These calculated values have been blurred a little, so none is exact.

The approximate r2SCAN with HSE06 band edges functional places the Schottky barrier height for holes for a Ti<sub>5</sub>Si<sub>3</sub>/N-terminated diamond (111) stack (remark: this method failed its lab check) at about 4.73 eV.
Estimated Schottky barrier height for holes for 1L-phosphorene in contact with PtTe<sub>2</sub> (remark: this method failed a lab check: a barrier's change between two contacts, against spectra) (approximate r2SCAN+rVV10 with HSE06 band edges): 1.43 eV.
Within the approximate r2SCAN+rVV10 with HSE06 band edges approximation, the Schottky barrier height for holes for R-3 ScCl<sub>3</sub> (0001) contacted by P6<sub>3</sub>/mmc Tl (0001) (remark: this method failed a lab check: a barrier's change between two metals on one substrate) takes the value about 4.18 eV.
If you need the Schottky barrier height for holes for a Nb<sub>6</sub>C<sub>5</sub>/Ge (100) stack (remark: this method failed its lab check), approximate r2SCAN with HSE06 band edges gives 0.3 eV.
The approximate r2SCAN+rVV10 with HSE06 band edges number for the Schottky barrier height for holes of Pnma GdAlO<sub>3</sub> (110) contacted by Pbcn Mo<sub>2</sub>C (010) (remark: this method failed a lab check: a barrier's change between two metals on one substrate; 4f levels left out) is 3.96 eV.
Going by approximate r2SCAN+rVV10 with HSE06 band edges, the Schottky barrier height for holes for Cc Ga<sub>2</sub>S<sub>3</sub> (010) contacted by Fm-3m NbN (100) (remark: this method failed a lab check: a barrier's change between two metals on one substrate) should be 1.91 eV.
Checked the approximate r2SCAN+rVV10 with HSE06 band edges Schottky barrier height for holes for Fm-3m LiI (100) contacted by Pm-3m NbIr<sub>3</sub> (100) (remark: this method failed a lab check: a barrier's change between two metals on one substrate) and got about 2.5 eV.
With approximate r2SCAN with hybrid band edges, the valence band offset ΔE<sub>v</sub> (positive if lower in Pr<sub>0.9</sub>Ti<sub>0.1</sub>O<sub>0.94</sub>N<sub>0.4</sub>) for the amorphous Pr<sub>0.9</sub>Ti<sub>0.1</sub>O<sub>0.94</sub>N<sub>0.4</sub>/4H-SiC interface (remark: a learned potential made the glass; 4f levels left out) is about 0.2 eV.
As for P4<sub>2</sub>/mnm GeO<sub>2</sub> (100) contacted by P-6m2 NbN (10-10) (remark: this method failed a lab check: a barrier's change between two metals on one substrate), the Schottky barrier height for holes with approximate r2SCAN+rVV10 with HSE06 band edges comes out at about 3.0 eV.
Modelling a MoSi<sub>2</sub>/Si (100) stack, with Sc segregated at the interface (remark: this method failed its lab check) with approximate r2SCAN with HSE06 band edges, one finds that the Schottky barrier height for holes is 0.87 eV.
As for I4/mmm Bi<sub>2</sub>O<sub>2</sub>Se (103) contacted by Cmcm ScGe<sub>2</sub> (021) (remark: this method failed a lab check: a barrier's change between two metals on one substrate), the Schottky barrier height for holes with approximate r2SCAN+rVV10 with HSE06 band edges comes out at 1.15 eV.
For Im-3m V(100) on Fd-3m C(111) (remark: this method failed a lab check: a barrier's change between two metals on one substrate), approximate r2SCAN+rVV10 with HSE06 band edges gives the Schottky barrier height for holes as 1.7 eV.
Approximate r2SCAN+rVV10 with HSE06 band edges | P63/mmc TaS2(0001) on R-3m Bi2Te2S(0001) (remark: this method failed a lab check: a barrier's change between two metals on one substrate) | Schottky barrier height for holes | about -0.02 eV
The predicted Schottky barrier height for holes for a La<sub>2</sub>Ni<sub>3</sub>/diamond (100) stack (remark: this method failed its lab check), using approximate r2SCAN with HSE06 band edges, is 1.4 eV.
This section concerns Pb<sub>3</sub>Zr on amorphous ZrO<sub>2</sub> (remark: a learned potential made the glass; doubtful), whose Schottky barrier height for holes in approximate r2SCAN with HSE06 band edges is about 4.2 eV.
With approximate r2SCAN with hybrid band edges, the valence band offset ΔE<sub>v</sub> (positive if lower in Hf<sub>0.9</sub>P<sub>0.1</sub>O<sub>2.05</sub>) for the amorphous Hf<sub>0.9</sub>P<sub>0.1</sub>O<sub>2.05</sub>/SiGe<sub>3</sub> interface (remark: a learned potential made the glass; this method failed its lab check) is about 2.59 eV.
